ML estimates for materials that may not exist (not first-principles results):

Q: What does ML-DFT (r2SCAN) give for orthorhombic LiTlNpTe₃ in No. 63?
A: The formation energy is -0.97 eV/atom.